Estimates for ideal, clean interfaces

With estimated r²SCAN+rVV10, we obtain for cubic trimolybdenum silicide (100) on top of orthorhombic molybdenum digermanide (101) a work of separation of 3.9 J m-2.